Machine-learning estimates for possibly hypothetical materials (not first-principles results)

Compound  Symmetry  Case  Functional  Remark  Result
Mo3Sb on amorphous HfSiO4  -  -  ML-DFT (r2SCAN)  a learned potential made the glass; this method failed a lab check  metal gate effective work function 4.41 eV
PbSnO$_{3}$–Y$_{0.5}$Bi$_{0.5}$Sc$_{0.25}$In$_{0.75}$O$_{3}$ heterointerface on PbHf$_{0.75}$Ti$_{0.25}$O$_{3}$(001)  -  -  an ML model of a dielectric-dependent hybrid+SOC  this method failed a lab check  valence band step from Y$_{0.5}$Bi$_{0.5}$Sc$_{0.25}$In$_{0.75}$O$_{3}$ to PbSnO$_{3}$ -0.26 eV
NiAl(110) on TiO2-ended SrTiO3(001) (cubic perovskite structure)  -  -  ML-r2SCAN+rVV10 with HSE06 band edges  -  barrier height Φ$_{Bn}$ 0.16 eV
P63/mmc ZrNi3(0001) on Pbcn MgNb2O6(100)  -  -  ML-r2SCAN+rVV10 with HSE06 band edges  this method failed a lab check  barrier height Φ$_{Bn}$ 0.95 eV
fcc Ga  -  dilute Bi impurity  ML-DFT (r2SCAN)  -  E$_{sol}$ relative to the pure solute element 1.20 eV
a-Ta$_{35}$Ni$_{34}$Fe$_{18}$Nb$_{13}$  -  -  ML-DFT (r2SCAN)  a learned potential made the glass  energy of formation from the elements 0.02 eV/atom
Mg3RhIn  Cmcm  -  ML-DFT (r2SCAN)  -  shear modulus 32.8 GPa
AlTlCd2Sb2Se2  R3m  -  ML-r2SCAN+rVV10  -  r2SCAN-BTE orientationally averaged lattice thermal conductivity at 300 K in the isotopically pure limit 1.73 W/(m K)
La(111) on a CaF$_{2}$(111) (fluorite type) substrate  -  -  ML-r2SCAN+rVV10 with HSE06 band edges  -  barrier height Φ$_{Bn}$ 2.06 eV
film of a-Si$_{0.8}$Hf$_{0.2}$O$_{2}$ on MoTe$_{2}$ monolayer  -  -  ML-r2SCAN with hybrid band edges  a learned potential made the glass; this method failed a lab check  electron injection barrier 2.29 eV
RuPdMo$_{2}$CrCa$_{2}$  Pn-3  -  ML-DFT (r2SCAN)  -  predicted band-gap energy 0.00 eV
SrPdAs$_{2}$O$_{8}$  R-3  -  ML-DFT (r2SCAN)  -  bulk modulus K 69 GPa
Y$_{2}$TaO$_{2}$(112) slab  I4/mmm  -  ML-DFT (r2SCAN)  -  vacuum work function 2.82 eV
tetragonal samarium copper germanide SmCu6Ge2  P4/mmm, #123  (112)-oriented surface  ML-DFT (r2SCAN)  -  surface energy per unit area 1.32 J/m²
MgTe2O5  Pbcn  Mg and Te on each other's sites, charge: 0  ML-r2SCAN+U  -  close anti-site pair energy 2.02 eV
AgLiK$_{2}$Te$_{2}$  Ibam  -  ML-hybrid DFT (HSE06)  -  predicted band-gap energy 2.42 eV
β-Al$_{x}$In$_{1-x}$GaO$_{3}$ (x = 0.75)–β-(Al$_{x}$In$_{1-x}$)$_{2}$O$_{3}$ (x = 0.75) heterointerface on β-In$_{0.25}$Ga$_{1.75}$O$_{3}$(010)  -  -  an ML model of a dielectric-dependent hybrid+SOC  this method failed a lab check  valence band step from β-Al$_{1.5}$In$_{0.5}$O$_{3}$ to β-Al$_{0.75}$In$_{0.25}$GaO$_{3}$ 0.26 eV
Al$_{0.125}$Ga$_{0.875}$As$_{0.8125}$Sb$_{0.1875}$–GaAs heterointerface on GaAs(001)  -  -  ML-HSE06+SOC  this method failed a lab check  valence band step from GaAs to Al$_{0.125}$Ga$_{0.875}$As$_{0.8125}$Sb$_{0.1875}$ 0.23 eV
BiVO4  Pnc2  -  ML-DFT (r2SCAN)  -  ion-clamped dielectric constant (r²SCAN) 6.09
Mn$_{8}$Co$_{4}$Ti(11-4) slab  C2/m  -  ML-DFT (r2SCAN)  -  vacuum work function 4.19 eV
InNi$_{6}$As  P4/mmm  -  ML-DFT (r2SCAN)  -  formation energy per atom -0.12 eV/atom
KPa(AsO4)2  P-3m1  -  ML-DFT (r2SCAN)  -  bulk modulus K 37.5 GPa
Ti$_{2}$CoO$_{5}$  Cm  -  ML-DFT (r2SCAN)  -  formation energy per atom -2.77 eV/atom
Na2TlMnCl6  R3  -  ML-r2SCAN+U+rVV10  -  m$_{h}$* 2.39 mₑ
Ag(100)/Sb$_{2}$Te$_{3}$ monolayer  -  -  ML-r2SCAN+rVV10  -  unrelaxed interfacial cleavage energy 0.85 J/m²
Ti$_{2}$Y$_{2}$SiO$_{9}$  C2/m  -  ML-hybrid DFT (HSE06)  -  predicted band-gap energy 4.39 eV
melt-quenched amorphous SiO$_{2}$–La$_{2}$O$_{3}$–Al$_{2}$O$_{3}$ (81.7 mol% SiO$_{2}$, 14.8 mol% La$_{2}$O$_{3}$, 3.6 mol% Al$_{2}$O$_{3}$)  -  -  ML-DFT (r2SCAN)  a learned potential made the glass  predicted E$_{g}$ (with band tails) 4.50 eV
Mn$_{3}$AlCu$_{3}$YO$_{12}$  R-3  -  ML-r2SCAN+U  -  formation energy per atom -2.02 eV/atom
BL TaReTe$_{4}$  -  -  ML-r2SCAN+rVV10  this method failed a lab check  work of separation 0.347 J/m²
Y8Pt3Ag  R-3m  -  ML-r2SCAN+rVV10  -  free-carrier plasma frequency 2.28 eV
IrBiBa$_{2}$O$_{6}$  C2/m  -  ML-DFT (r2SCAN)  without LO-TO splitting  highest-frequency Γ mode without LO–TO splitting 690 cm^-1
Fe-doped Cu at 750 K  -  -  ML-DFT (r2SCAN)  -  grain boundary segregation free energy -0.14 eV